Estimated by a model fitted to DFT

1. Cd(0001)/V(100) stack: ML-predicted r2SCAN+rVV10 work of separation 2.39 J/m²